Estimates, from a fitted model

# ML-estimated CTE [10⁻⁶/K]; ML-estimated rigidity [GPa]; ML-estimated total thermal conductivity [W/m·K]; ML-estimated formation enthalpy [eV/atom]
Pt0.9Pd0.1 9, 67, 62, 0.01
HoGaO₃ [Pnma] 9, 95, 5.7, -3.13